Estimates for ideal, clean interfaces

compound  theory  remark  interfacial work of separation [J m⁻²]
Immm V3B4(001) on Pm-3m Ni3Si(110)  surrogate r²SCAN+rVV10  -  5.44
Co(0001) on Ni2Si(101) (Co2Si structure)  surrogate r²SCAN+rVV10  this method has passed no lab check, and failed one on pairs that react  4.16
film of trigonal La2O3(0001) on hexagonal ScAl3C3(0001)  surrogate r²SCAN+rVV10  -  1.81
Fm-3m Co2MnSi(211) on Pm-3m ScRh3(100)  surrogate r²SCAN+rVV10  -  4.3